Machine-learning estimates, not calculations

| formula | method | remark | W_sep [J/m²] |
|---|---|---|---|
| Ta(110) coating on rutile-type SiO2(100) | ML-predicted r2SCAN+rVV10 | this method failed a lab check: a work of adhesion's change between two substrates | 1.37 |
| film of Pt(100) on GeAsSe(001) | ML-predicted r2SCAN+rVV10 | this method failed a lab check: work of separation | 1.85 |
| CoAl(110) on V-ended SrVO3(001) (cubic perovskite structure) | ML-predicted r2SCAN+rVV10 | this method has passed no lab check, and failed one on pairs that react | 1.64 |
| P6222 NbGe2(10-11) on R-3c Ti2O3(01-12) | ML-predicted r2SCAN+rVV10 | - | 1.73 |
| Fm-3m ScS(100) on Pm-3m CoAl(110) | ML-predicted r2SCAN+rVV10 | - | 1.85 |
| NiAl(110) coating on Sr-ended SrZrO3(010) | ML-predicted r2SCAN+rVV10 | this method failed a lab check: a work of adhesion's change between two substrates | 1.08 |
| film of LaS(100) on BeS(100) | ML-predicted r2SCAN+rVV10 | this method failed a lab check: work of separation | 1.29 |
| Pm-3m TbZn(110) on Cmcm ScGe2(010) | ML-predicted r2SCAN+rVV10 | - | 2.44 |
| film of NbB(001) on BaZnOS(010) | ML-predicted r2SCAN+rVV10 | this method failed a lab check: work of separation | 1.05 |
| R-3m RbTmS2(10-11) on P42/mnm SnO2(100) | ML-predicted r2SCAN+rVV10 | - | 0.67 |
| film of BaAgP(0001) on Li2PdO2(001) | ML-predicted r2SCAN+rVV10 | - | 0.75 |
| Pmna PdP2O6(010) on P21/c As2Se3(010) | ML-predicted r2SCAN+rVV10 | - | 0.34 |
| film of Ti(0001) on Rb2O(100) | ML-predicted r2SCAN+rVV10 | this method failed a lab check: work of separation | 0.46 |
| film of Nb3Te(110) on Na2S(110) | ML-predicted r2SCAN+rVV10 | this method failed a lab check: work of separation | 1.33 |
| film of TiSi2(010) [Cmcm] on BaSnO3(100) | ML-predicted r2SCAN+rVV10 | this method failed a lab check: work of separation | 2.4 |
| film of Ag3AsS3(11-20) on Ca4As2O(101) | ML-predicted r2SCAN+rVV10 | - | 1.26 |